Learned estimates of DFT results for materials that may not exist.

ML-DD-RSH-CAM run on BaPtO₃ [P2₁/m], Pr incorporated on the Ba sublattice (remark: further charges may be stable; 4f levels left out) finished: E(+/0) - E_VBM = 2.83 eV
ML-r2SCAN+rVV10 with HSE06 band edges run on GeSr₂ [P6₃mc], Ge vacancy (remark: further charges may be stable) finished: E(+/0) - E_VBM = 0.76 eV
ML-r2SCAN with HSE06 band edges run on CaSeO₄ [I4₁/a], F incorporated on the O sublattice (remark: further charges may be stable) finished: E(+/0) - E_VBM = 2.71 eV
ML-HSE06 run on InGa3P4 [P-43m], Cr on Ga's site (remark: further charges may be stable) finished: E(+/0) - E_VBM = 0.15 eV
ML-HSE06 run on CdCu₃O₄ [P4̄m2], O antisite on the Cd site (remark: further charges may be stable) finished: E(+/0) - E_VBM = 0.58 eV
ML-HSE06 run on BeGe2O5 [Pbam], interstitial O (remark: further charges may be stable) finished: E(+/0) - E_VBM = 1.28 eV
ML-HSE06 run on ordered Sn₀.₂₅Ge₀.₇₅O₂ [Immm], H interstitial defect (remark: further charges may be stable) finished: E(+/0) - E_VBM = 3.29 eV
ML-r2SCAN with HSE06 band edges run on PtGeSe [Pca2₁], N incorporated on the Se sublattice (remark: further charges may be stable) finished: E(+/0) - E_VBM = 0.11 eV
ML-HSE06 run on LuInO3 [P63cm], F on O's site (remark: further charges may be stable) finished: E(+/0) - E_VBM = 3.33 eV
ML-HSE06 run on CdGeS₂ [P2₁3], S vacancy (remark: further charges may be stable) finished: E(+/0) - E_VBM = 1.02 eV
ML-DD-RSH-CAM run on ZnSnO3 [R-3], interstitial H (remark: further charges may be stable) finished: E(+/0) - E_VBM = 4.66 eV
ML-r2SCAN+rVV10 with HSE06 band edges run on Ba₂SrAlN₃ [P2₁], Al self-interstitial (remark: further charges may be stable) finished: E(+/0) - E_VBM = 2.02 eV
ML-HSE06 run on CaO₂ [C2/c], N incorporated on the O sublattice (remark: further charges may be stable) finished: E(+/0) - E_VBM = 1.49 eV
ML-r2SCAN with HSE06 band edges run on ScAlO3 [Pnma], Cl on O's site (remark: further charges may be stable) finished: E(+/0) - E_VBM = 5.85 eV
ML-HSE06 run on CoAs2 [P21/c], interstitial H (remark: further charges may be stable) finished: E(+/0) - E_VBM = 0.37 eV
ML-HSE06 run on TlCr₄VS₈ [Cm], Sb incorporated on the Cr sublattice (remark: further charges may be stable) finished: E(+/0) - E_VBM = 0.88 eV
ML-HSE06 run on HfS₃ [P2₁/m], N incorporated on the S sublattice (remark: further charges may be stable) finished: E(+/0) - E_VBM = 0.37 eV
ML-r2SCAN with HSE06 band edges run on Zn₂GaO₂P [Cmc2₁], Ga antisite on the Zn site (remark: further charges may be stable) finished: E(+/0) - E_VBM = 2.25 eV
ML-HSE06 run on ordered Ba₁.₅Ca₄.₅ZrO₈ [C2], Co incorporated on the Zr sublattice (remark: further charges may be stable) finished: E(+/0) - E_VBM = 0.59 eV
ML-r2SCAN with HSE06 band edges run on ZnAu₂F₈ [P2₁/c], H interstitial defect (remark: further charges may be stable) finished: E(+/0) - E_VBM = 2.17 eV
ML-HSE06 run on antifluorite Mg₂C, Mg self-interstitial (remark: further charges may be stable) finished: E(+/0) - E_VBM = 1.37 eV
ML-HSE06 run on triclinic BiNbO₄, H interstitial defect (remark: further charges may be stable) finished: E(+/0) - E_VBM = 3.23 eV
ML-r2SCAN+rVV10 with HSE06 band edges run on TeSe₅ [C2], F incorporated on the Se sublattice (remark: further charges may be stable) finished: E(+/0) - E_VBM = 0.40 eV
ML-r2SCAN with HSE06 band edges run on InNbO₄ [C2/c], In self-interstitial (remark: further charges may be stable) finished: E(+/0) - E_VBM = 4.07 eV